Machine-learning estimates, not calculations

{"compound": "tetragonal Ba2Nb5O9 (001) on top of W (100) (Im-3m)", "method": "ML-estimated r2SCAN+rVV10", "interfacial work of separation [J/m²]": 2.74}
{"compound": "P63/mmc Nd(0001) on I4/mcm Ta2Si(101)", "method": "ML-estimated r2SCAN+rVV10", "interfacial work of separation [J/m²]": 2.95}